Machine-learning estimates, not calculations

Crystal, Symmetry, Case, Functional, Binding energy of the complex for neutral pair from neutral constituents (isolated defects minus complex) [eV]
α-aluminum oxide, R-3c, defect pair of a F dopant on an O site and an Ag dopant on an Al site, ML-predicted HSE06, 7.89